Surrogate-model predictions

Crystal & Functional & Remark & Work of separation [J/m²] \\
\hline
orthorhombic LaScO3 (001) with a monoclinic Pt5Se4 (001) overlayer & ML-predicted r2SCAN+rVV10 & this method failed a lab check: work of separation & 0.87 \\
cubic InAs (110) with an orthorhombic FeAl6 (100) overlayer & ML-predicted r2SCAN+rVV10 & this method failed a lab check: work of separation & 1.4 \\